Within ML-r2SCAN+rVV10, the Re(0001)–monolayer ZrNCl interface is found to have an unrelaxed work of adhesion of 0.5 J m-2. Within ML-r2SCAN, TbRh3Sn2 (P-3m1) (remark: 4f levels left out) is found to have a predicted Eg of 0.0 eV. Within ML-r2SCAN, the (110) MgNb3PO11 surface (C2/c) is found to have an E_surf of 0.8 J m-2. Within ML-r2SCAN, Pd2Ga on β-Ga2O3(100) is found to have an interfacial energy σ of 1.7 J m-2.